Surrogate-model predictions

When the nearest-neighbour pair of C on the O sublattice and the O_i defect in α-Al2O3 in R-3c is calculated with surrogate HSE06 (remark: shallow levels aren't counted), the transition level above valence band (0/-1) is 4.85 eV.
We ran surrogate r2SCAN on In(i) in charge state 0 in 3C-SiC and found that its kinetic barrier to long-range diffusion is 1.64 eV.
We ran surrogate HSE06 on the O_Ge-O_i pair in diamond-cubic Ge in Fd-3m and found that its binding energy with pair and constituents neutral is 1.2 eV.
We ran surrogate HSE06 on Mo substituting for Ga paired with interstitial Li in β-Ga2O3 (remark: shallow levels aren't counted) and found that its position of the +2/+1 level above the VBM is 2.72 eV.
When a Cl_i interstitial next to an extra, interstitial chromium atom in bulk 2H-MoS2 is calculated with ML-HSE06 (remark: shallow levels aren't counted), the transition level below conduction band (+2/+1) is 1.23 eV.
We ran estimated HSE06 on the Ag_Sc-As_O complex in bixbyite Sc2O3 and found that its binding energy (attraction positive) for Ag_Sc(0) + As_O(+3) → Ag_Sc–As_O(+3) is 4.03 eV.
We ran estimated HSE06 on the first-neighbour pair formed by the C_O substitutional defect and Hf at a site normally held by Zn in wurtzite ZnO in P63mc (remark: shallow levels aren't counted) and found that its transition level above valence band (+1/0) is 2.5 eV.
We ran ML-predicted HSE06 on the nearest-neighbour configuration of Li on the W sublattice and Ti on the W sublattice in 2H-WSe2 (remark: shallow levels aren't counted) and found that its 0/-1 thermodynamic level (from VBM) is 0.23 eV.
We ran ML-predicted HSE06 on the Be_Si-Na_i pair in β-Si3N4 and found that its binding energy of the 0 complex is 1.26 eV.
When Au atom at an interstitial site in charge state +1 in zinc-blende AlAs is calculated with ML-predicted r2SCAN, the long-range migration barrier is 0.44 eV.
We ran ML-predicted HSE06 on Si on the O site paired with a O vacancy with charge -2 in ZrO2 in P42/nmc (tetragonal) and found that its activation energy for migration is 3.26 eV.
We ran ML-estimated HSE06 on interstitial C next to interstitial Li in cubic BN and found that its pair binding energy at total charge +3 is -0.87 eV.
When a nearest-neighbor pair of a Re_Si substitution and Na in place of one Hf atom in HfSiO4 in I41/amd is calculated with ML-HSE06, the binding energy (positive if they attract) (Na_Hf(-3) + Re_Si(-1) → Na_Hf–Re_Si(-4)) is -0.63 eV.
When a nearest-neighbor pair of a N_i interstitial and Au substituting for Si in silicon is calculated with ML-predicted HSE06 (remark: shallow levels aren't counted), the transition level for 0/-1 relative to the VBM is 0.73 eV.
We ran ML-predicted HSE06 on Be on La's site next to In on Al's site in rhombohedral perovskite LaAlO3 (remark: shallow levels aren't counted) and found that its thermodynamic charge transition level (+2/+1) from the valence band is 0.23 eV.
When interstitial B in the -1 charge state in Cu2O in Pn-3m (cuprite) is calculated with surrogate HSE06, the kinetic barrier to long-range diffusion is 1.31 eV.
We ran ML-estimated HSE06 on a Hf atom occupying an Y site next to a Na_i interstitial in cubic Y2O3 in Ia-3 (remark: shallow levels aren't counted) and found that its (0/-1) level measured from the valence band maximum is 5.6 eV.
We ran ML-predicted HSE06 on Ru substituting for C immediately neighbouring Ge on the C sublattice in diamond (remark: shallow levels aren't counted) and found that its location of ε(+2/+1) above the valence band edge is 2.09 eV.
When vanadium in an interstitial position adjacent to substitutional Se on the O site in rutile titanium dioxide is calculated with surrogate hybrid DFT (HSE06), the binding energy (isolated defects minus complex) for (Se_O-vanadium_i)^{×} from Se_O^{×} + vanadium_i^{×} is 0.21 eV.
We ran ML-predicted r2SCAN on Zn on interstitial sites in the 0 charge state in InGaAs2 (ordered zinc-blende) and found that its migration enthalpy is 0.59 eV.
When arsenic substituting for hafnium next to interstitial iron in HfO2 in Pca21 is calculated with ML-predicted HSE06, the binding energy associated with As_Hf(-3) + Fe_i(-1) → As_Hf–Fe_i(-4) is 0.87 eV.
When a complex of the S-on-N substitution and substitutional F on the N site at nearest-neighbour separation in wurtzite GaN is calculated with ML-estimated HSE06, the binding energy (positive if they attract) (F_N(+2) + S_N(+1) → F_N–S_N(+3)) is -0.79 eV.
We ran ML-HSE06 on a complex of a P atom occupying an As site and a Cl_i interstitial in zinc-blende GaAs (remark: shallow levels aren't counted) and found that its transition level above valence band (+1/-1) is 0.8 eV.
We ran estimated HSE06 on the Sb_Y-V_Y pair [-1] in YOF in R-3m (rhombohedral) and found that its activation energy for migration is 3.38 eV.